ML-r²SCAN predicts that BaTeNpO6 in P312 has a bulk modulus K of 81 GPa.
ML-r²SCAN+rVV10 predicts that Mg3MnSe4 in P-43m, cubic has a bulk modulus K of 51 GPa.
ML-r²SCAN predicts that CaTiSb in P4/nmm, tetragonal has a bulk modulus K of 60 GPa.
ML-r²SCAN+rVV10 gives Ag3ReBr8 in C222 a bulk modulus K of 20 GPa.
ML-r²SCAN predicts that TiAlGe in Cmmm, orthorhombic has a bulk modulus K of 119 GPa.
ML-r²SCAN+rVV10 gives Ti2GeO5 in P2_1, monoclinic a bulk modulus K of 84 GPa.
ML-r²SCAN predicts that MoCo5Ga4 in P4/mmm, tetragonal has a bulk modulus K of 177 GPa.
ML-r²SCAN gives YRh2Ir in R-3m, rhombohedral a bulk modulus K of 204 GPa.
ML-r²SCAN gives Mg4Se3S in P4/nmm, tetragonal a bulk modulus K of 68 GPa.
ML-r²SCAN predicts that MoB2O6 in Cm, monoclinic has a bulk modulus K of 30 GPa.
ML-r²SCAN gives Sc5Ni2Sb in I4/mcm, tetragonal a bulk modulus K of 82 GPa.
ML-r²SCAN predicts that CaCo2B2 in I4/mmm, tetragonal has a bulk modulus K of 116 GPa.